Machine-learning estimates, not calculations

Q: What does surrogate r2SCAN+rVV10 give for Pm-3m ThRh3(100) on R3m GeTe(11-20) (remark: this method failed a lab check: work of separation)?
A: The ideal work of separation is 3.61 J/m².

Q: What does surrogate r2SCAN+rVV10 give for orthorhombic FeAl₆(111) on rock-salt KI(100) (remark: this method failed a lab check: work of separation)?
A: The ideal work of separation is 0.33 J/m².

Task: estimate the surrogate r2SCAN+rVV10 result for fcc Co(110) on cubic La(110).
Answer: ideal work of separation 3.6 J/m²

Q: What does surrogate r2SCAN+rVV10 give for Cmcm CrB(010) on R32 Ni3Se2(11-20)?
A: The ideal work of separation is 4.58 J/m².

Q: What does surrogate r2SCAN+rVV10 give for hexagonal ScB₂(112̄0) on hexagonal BaAg₅(101̄0)?
A: The ideal work of separation is 2.08 J/m².

Task: estimate the surrogate r2SCAN+rVV10 result for a film of Sr(111) on N-terminated tungsten carbide-type TaN(101̄2) (remark: this method has passed no lab check, and failed one on pairs that react).
Answer: ideal work of separation 2.14 J/m²

Task: estimate the surrogate r2SCAN+rVV10 result for Pnma Sn2S3(001) on P2/c InTaO4(010).
Answer: ideal work of separation 0.45 J/m²

Q: What does surrogate r2SCAN+rVV10 give for fcc Pd(100) on hexagonal InGaO₃(0001) (remark: this method failed a lab check: work of separation)?
A: The ideal work of separation is 1.31 J/m².